Crystal	Space group	System	Functional	Remark	Result
Ba4La3Zn6Ni	P-6m2, hexagonal	-	ML-r²SCAN	-	plasma frequency 2.27 eV
Hf3Rh5/GaSb(100) metal-semiconductor junction	-	-	ML-r²SCAN	-	interface energy 0.72 J/m²
Ca2SiGeMo2O10(101)	P-1, triclinic	from the bulk band edges	ML-r²SCAN+U	-	ionization energy 5.09 eV
In0.3125Ga0.6875As0.375Sb0.625/Ga0.0625Al0.9375Sb heterostructure on InP(001)	-	-	ML-HSE06 + SOC	this method failed a lab check	electron barrier from the first layer into the second 0.42 eV
amorphous Ge4Se69Te27	-	-	ML-r²SCAN+rVV10	a learned potential made the glass	density 4.72 g/cm³
KBa2Ta3O9(0001)	P-3c1, trigonal	-	ML-r²SCAN	-	work function 2.17 eV
CrBaGa	Imma	-	ML-r²SCAN	-	predicted band gap 0.00 eV
IrSn on amorphous HfO2	-	-	ML-r²SCAN	a learned potential made the glass	unrelaxed work of separation 0.56 J/m²
YCo5Si3(100)	Pnma, orthorhombic	-	ML-r²SCAN	-	adsorption energy of N by r2SCAN -1.16 eV
Mn8Si2B3(001)	Pmmn, orthorhombic	-	ML-r²SCAN	-	work function 4.36 eV
BL RbHg5Cl11	-	-	ML-r²SCAN+rVV10	this method failed a lab check	work of separation 0.374 J/m²
cubic Al(111)/cubic Na(100) stack, lattice match 3	-	-	ML-r²SCAN+rVV10	this method failed a lab check	work of separation 0.87 J/m²
Y2Pt3Rh	P6_3/mmc, hexagonal	-	ML-r²SCAN	-	predicted band gap 0.00 eV
TaBi8Pt3	Pmmm, orthorhombic	-	ML-r²SCAN+rVV10	-	predicted band gap 0.00 eV
Cs3KHf2O6(001)	P2_1/m, monoclinic	-	ML-r²SCAN	-	surface energy 0.28 J/m²
CaB2O4 (calcium metaborate)	P6_3, hexagonal	(10-10) slab, from the bulk band edges	ML-r²SCAN	-	ionization energy 7.03 eV
Ta(N) alloy at 500 K	-	-	ML-r²SCAN	-	free energy of segregation to grain boundaries -1.33 eV
GeS	P63/mmc	-	ML-GGA-PBEsol	-	predicted band gap 0.00 eV
BaPNiGe2	I-4m2, tetragonal	-	ML-GGA-PBEsol	-	bulk modulus 70 GPa
NaPrP4O12	C2/c, monoclinic	-	ML-r²SCAN	-	electronic permittivity 2.57
Y2Nb4Ga8CoIr2	P4/mmm, tetragonal	-	ML-r²SCAN	-	plasma frequency 2.96 eV
Ga0.625Al0.375As/Ge heterostructure on GaAs0.4375P0.5625(001)	-	-	ML-HSE06 + SOC	this method failed a lab check	hole barrier from the first layer into the second -0.85 eV
Sr3W2O9	R-3c, rhombohedral	W vacancy	ML-r²SCAN with HSE06 band edges	further charges may be stable	transition level above valence band (+1/0) 1.65 eV
Sr2Ni3PtSn4	P-4m2, tetragonal	-	ML-r²SCAN	-	shear modulus 29.0 GPa
amorphous Ga38In37Sb25 oxide	-	-	ML-r²SCAN+rVV10	a learned potential made the glass	Young's modulus 110 GPa
Zn5Si3Ge5Se2O25	P-1	-	ML-r²SCAN	-	electronic permittivity by r2SCAN 3.37
rhombohedral NaInS2(10-14)/trigonal Nd2O3(0001) heterojunction	-	-	ML-r²SCAN+rVV10 with HSE06 band edges	4f levels left out	valence offset (film less substrate) 0.58 eV
Ti7TeO16	Cm, monoclinic	-	ML-r²SCAN	without LO-TO splitting	highest zone-center phonon 873 cm⁻¹
Sr3Mg3AgGe2Rh3	Cmmm	-	ML-r²SCAN	-	formation energy -0.51 eV per atom
MoSiP(20-1)	C2/m, monoclinic	-	ML-RPBE	-	adsorption energy of H by RPBE -0.27 eV
MoOCl4 (molybdenum(VI) tetrachloride oxide)	I4, tetragonal	Tb substituting for Mo	ML-r²SCAN+rVV10 with HSE06 band edges	further charges may be stable; 4f levels left out	transition level above valence band (0/-1) 1.09 eV
Ca5Si3/AlN(0001) metal-semiconductor junction	-	-	ML-r²SCAN with HSE06 band edges	this method failed a lab check	electron barrier 2.05 eV